- Nb2O5 (Pbam): ML-DFT-r2SCAN electron band mass 0.83 m_e